Estimated by a model fitted to DFT

compound & theory & remark & interfacial work of separation [J/m²] \\
\hline
P6/mmm YCu5(10-10) on Pm-3m VRh3(110) & surrogate r2SCAN+rVV10 & - & 3.9 \\
P63/mmc Ta2GaC(0001) on Fd-3m YPt2(111) & surrogate r2SCAN+rVV10 & - & 5 \\
Li(110) (Im$\bar{3}$m)/Rh(100) (Fm$\bar{3}$m) & surrogate r2SCAN+rVV10 & - & 3.4 \\
I4/mmm Gd2BiO2(101) on Fm-3m Ni(110) & surrogate r2SCAN+rVV10 & - & 2.2 \\
Ba$_{2}$BiSbO$_{6}$(01$\bar{1}$2) (R$\bar{3}$)/GeO$_{2}$(110) (P4$_{2}$/mnm) & surrogate r2SCAN+rVV10 & - & 0.9 \\
interface between Ce(001) and WO$_{3}$($\bar{1}$01) & surrogate r2SCAN+rVV10 & this method failed a lab check: a work of adhesion's change between two substrates & 2.1 \\
Tm(0001) (P6$_{3}$/mmc)/Os(10$\bar{1}$0) (P6$_{3}$/mmc) & surrogate r2SCAN+rVV10 & - & 4.7 \\
CuAu(001) (P4/mmm)/ThRh$_{3}$(110) (Pm$\bar{3}$m) & surrogate r2SCAN+rVV10 & - & 4.1 \\
TmTl(100) (Pm$\bar{3}$m)/Xe(111) (Fm$\bar{3}$m) & surrogate r2SCAN+rVV10 & this method failed a lab check: work of separation & 0.5 \\
HfW$_{2}$(111) (Fd$\bar{3}$m)/TiO$_{2}$(101) (P4$_{2}$/mnm) & surrogate r2SCAN+rVV10 & this method failed a lab check: work of separation & 3.5 \\
Ni(111) on SiC(110) (zinc blende structure) & surrogate r2SCAN+rVV10 & this method failed its lab check & 3.7 \\
I-42d AgGaTe2(110) on P42/mnm SnO2(101) & surrogate r2SCAN+rVV10 & - & 0.7 \\
Ti$_{3}$Al(0001) (P6$_{3}$/mmc)/CuS(0001) (P6$_{3}$/mmc) & surrogate r2SCAN+rVV10 & - & 4.2 \\
YSe(100) (Fm$\bar{3}$m)/LiC(011) (Immm) & surrogate r2SCAN+rVV10 & this method failed a lab check: work of separation & 0.7 \\
NbIr(101) (P4/mmm)/Pt(100) (Fm$\bar{3}$m) & surrogate r2SCAN+rVV10 & - & 5.4 \\
PrHg(110) (Pm$\bar{3}$m)/B$_{13}$C$_{2}$(01$\bar{1}$5) (R$\bar{3}$m) & surrogate r2SCAN+rVV10 & - & 2.8 \\